Surrogate-model predictions for real and hypothetical materials (not first-principles results).

Calculations on Ca$_{7}$Bi$_{3}$O$_{2}$ (I4/mmm, tetragonal) with ML-r2SCAN+rVV10 yield a DOS(E$_{F}$) of 0.299 per eV per atom.
Calculations on CdIBr (Cmc2$_{1}$, orthorhombic) with ML-r2SCAN+rVV10 yield a DOS effective mass m*$_{DOS}$ (holes) of 3.12 m₀.
With ML-r2SCAN+rVV10, we obtain for BaSrBr$_{2}$Cl$_{2}$ (P3m1, trigonal) an estimated E$_{g}$^SOC of 4.90 eV.
Calculations on BaCaCr4Mo4Rh2 (P1) with ML-DFT-r2SCAN yield a longitudinal wave speed c$_{L}$ of 4.33 km/s.
Calculations on AlCoZnIn (F$\bar{4}$3m, cubic) with ML-DFT-r2SCAN yield an average interband contribution to Im(ε) in the 800–2500 nm range of 20.3.
Calculations on PbMo2O8 (C2/m) with ML-r2SCAN+rVV10 and r2SCAN yield a ν of the strongest IR band of 716 1/cm.
Calculations on Hf$_{2}$Mg$_{7}$ZnP (C2/m, monoclinic) with ML-DFT-r2SCAN yield an optical reflectivity R at 633 nm of 60.0 %.
With ML-DFT-r2SCAN, we obtain for SiSnIr$_{2}$ (R$\bar{3}$m, rhombohedral) a spectral extent of optical hyperbolicity of 0.000 eV.